Task: estimate the ML-DFT (r2SCAN) result for Zn4Fe2PdPt [P21/m].
Answer: electronic density of states N(EF) with SO coupling 0.385 per eV per atom

Task: estimate the ML-r²SCAN+U result for Mg3V2O5 [R-3m].
Answer: energy of the lowest non-ferromagnetic order relative to the ferromagnetic state -265 meV per magnetic atom

Task: estimate the ML-r²SCAN+rVV10 and r²SCAN result for Cd3TeSe2 [Cc].
Answer: electron polaron coupling constant α 0.318

Task: estimate the ML-DFT (r2SCAN) result for Y2Rh2Rb [Immm].
Answer: cohesive energy Ec 4.38 eV atom⁻¹